Surrogate-model predictions

Within estimated HSE06 hybrid DFT, a complex of Ta substituting for Zr and As substituting for Zr in monoclinic ZrO2 (remark: shallow levels aren't counted) is found to have a transition level above valence band (-2/-3) of 5.06 eV.